A fitted model's guesses for known or invented materials (not simulated directly):

When RbNa$_2$(NH$_2$)$_3$ in C2/m, #12 is calculated with ML-r2SCAN+rVV10, the effective mass of electrons is 0.44 m_e.

When Ti$_2$P$_2$PdPtS$_{11}$ in Pnma, #62 is calculated with ML-r2SCAN+rVV10, the effective mass of electrons is 1.86 m_e.

We ran ML-r2SCAN on Ba3PbO5 in P4/ncc and found that its effective mass of electrons is 0.58 m_e.

When Sr$_2$Zn$_3$H$_{10}$ in C2/m, #12 is calculated with ML-r2SCAN, the effective mass of electrons is 0.68 m_e.

When Er$_2$F$_4$S in R-3m, #166 is calculated with ML-r2SCAN, the effective mass of electrons is 1.13 m_e.

We ran ML-r2SCAN+rVV10 on K$_2$ZnSiTe$_4$ in I-42m, #121 and found that its effective mass of electrons is 0.34 m_e.

When C$_{13}$H$_{10}$INO$_2$ in Pnma, #62 is calculated with ML-r2SCAN+rVV10, the effective mass of electrons is 5.8 m_e.

We ran ML-r2SCAN on KTlCl$_2$F$_8$ in C2/c, #15 and found that its effective mass of electrons is 3.0 m_e.

When Cs$_3$Y$_2$ScSe$_6$ in C2/m, #12 is calculated with ML-r2SCAN+rVV10, the effective mass of electrons is 0.56 m_e.

When KSrBiHfO$_6$ in F-43m, #216 is calculated with ML-HSE06 with spin-orbit coupling where it matters, over all directions, the effective mass of electrons is 0.41 m_e.

We ran ML-r2SCAN+U+rVV10 on Mn$_6$Tl$_6$MoCl$_{24}$ in C2/c, #15 and found that its effective mass of electrons is 5.9 m_e.

We ran ML-r2SCAN+rVV10 on Hf$_5$O$_2$S$_8$ in C2/m, #12 and found that its effective mass of electrons is 0.69 m_e.

We ran ML-r2SCAN on Ba5Eu8Mg4O21 in I4/m and found that its effective mass of electrons is 25.0 m_e.

When SrLaMgFeO$_6$ in R3, #146 is calculated with ML-r2SCAN+rVV10, the effective mass of electrons is 1.74 m_e.

We ran ML-r2SCAN+rVV10 on RbSOsN in Pnma, #62 and found that its effective mass of electrons is 1.03 m_e.

We ran ML-r2SCAN on CH$_7$N$_5$O$_3$ in P-1, #2 and found that its effective mass of electrons is 9.8 m_e.